Compound, Space group, Method, Shear modulus [GPa]
orthorhombic Hf9AlSi4, No. 69, ML-DFT (r2SCAN), 90